1. KNa$_{3}$Li$_{4}$O$_{4}$ in P3m1, No. 156: ML-evGW0 predicted band gap 5.95 eV
2. bixbyite-type Pr$_{2}$O$_{3}$ (100) on top of tetragonal Cu$_{2}$CdSnS$_{4}$ (001): ML-r2SCAN+rVV10 (remark: this method failed a lab check) work of separation 1.07 J/m²
3. Ta$_{12}$Nb$_{4}$O$_{31}$ in Pna2$_{1}$, No. 33: ML-PBEsol+U (remark: without LO-TO splitting) highest zone-center phonon frequency 847 cm⁻¹
4. Ca4TiSnGe4F30 in R-3: ML-HSE06 predicted band gap 4.53 eV
5. Ba$_{2}$HoSbO$_{6}$ in C2/m, No. 12: ML-r²SCAN hole mass 2.56 m_e
6. Ba3 Cd1 O12 Pd3 Zr1 in Pnma, No. 62: ML-r2SCAN+rVV10, without spin-orbit coupling, averaged at 300 K, over all directions mean hole mass 4.1 mₑ
7. amorphous Al–Si–O–N (30 at.% Al, 12.3 at.% Si, 34.1 at.% O and 23.7 at.% N): ML-r2SCAN+rVV10 (remark: a learned potential made the glass) formation energy -2.31 eV/atom
8. Fe$_{2}$Ge$_{3}$ in C2/c, No. 15, (11-1)-oriented surface: ML-r²SCAN work function 4.49 eV
9. Ba$_{4}$AuS in Cmcm, No. 63: ML-r²SCAN plasma frequency 1.63 eV
10. Hg$_{7}$Sb$_{8}$OsTe$_{8}$S$_{8}$ in P1, No. 1: ML-r2SCAN+rVV10 bulk modulus 30.5 GPa
11. face-centered cubic gold, S as a dilute alloying solute: ML-r²SCAN heat of solution from its element 1.44 eV
12. AgMg(110) on TaN-ended TaN(11−21) (ε-TaN structure): ML-r2SCAN+rVV10 (remark: this method failed a lab check) work of separation 2.03 J/m²